C2InNaO6 (space group R-3), neutral O vacancy defect (VO), at the O-rich extreme by ML-DFT (r2SCAN) => energy of formation 4.44 eV
Nb5Zn4 (space group P63/mcm), neutral Nb vacancy, Nb-rich by ML-DFT (r2SCAN) => energy of formation 2.18 eV
As2Ca4Te (space group I-42d), neutral Te vacancy defect (VTe), at the Te-rich extreme by ML-r2SCAN+rVV10 => energy of formation 4.51 eV
titanium vanadium indium carbide (TiVInC) (space group P63mc), neutral C vacancy defect (Va_C), at the C-rich extreme by ML-DFT (r2SCAN) => energy of formation 3.15 eV
Ag2ZnGeS4 (space group I-4), neutral S vacancy, S-rich by ML-DFT (r2SCAN) => energy of formation 2.04 eV
lanthanum copper iridium sulfide (La2CuIrS6) (space group P21/c), neutral S vacancy defect (VS), at the S-rich extreme by ML-DFT (r2SCAN) => energy of formation 1.33 eV
Fe-Rh-Ga compound FeRh5Ga6 (space group Immm), neutral Rh vacancy defect (VRh), at the Rh-rich extreme by ML-DFT (r2SCAN) => energy of formation 1.15 eV
hafnium germanide (Hf3Ge) (space group P42/n), neutral Ge vacancy defect (VGe), at the Ge-rich extreme by ML-DFT (r2SCAN) => energy of formation 4.00 eV